Machine-learning estimates, not calculations

| formula | symmetry | case | functional | result |
|---|---|---|---|---|
| TaC | - | As_Ta-V_Ta pair, rock-salt | ML-predicted r2SCAN | energy barrier for diffusion (excluding formation) 4.5 eV |
| zinc-blende BAs | - | diffusing Pt interstitials with charge 0 | estimated r2SCAN | hopping barrier for long-range diffusion 1.18 eV |
| CoSi2 | - | Re on Si moving with a neighbouring V_Si, fluorite-type | surrogate r2SCAN | rate-limiting migration barrier 2.2 eV |
| GaAs | - | -2 state of O_int, zinc-blende | estimated r2SCAN | migration energy 1.76 eV |
| ZnTe | F-43m | Sb(i)(+3), zinc-blende | ML-r2SCAN | long-range migration barrier 1.22 eV |
| litharge-type SnO | - | Be interstitial carrying total charge +2 | estimated r2SCAN | migration barrier 0.78 eV |
| InGaZnO4 | P2/m | He migration by the interstitial mechanism, ordered crystalline, charge +2 | ML-estimated HSE06 | migration barrier 1.19 eV |
| anatase TiO2 | - | -6 state of substitutional Zn on the Ti sublattice diffusing with a Ti vacancy | ML-predicted HSE06 | energy barrier for diffusion (excluding formation) 2.13 eV |